compound, space group, theory, remark, result
CoF5, Cmmm, ML-DFT (r2SCAN), -, bulk modulus K 24 GPa
Zr5Ge3 on O-terminated diamond(001), -, ML-r2SCAN with HSE06 band edges, this method failed a lab check, ΦBn 3.2 eV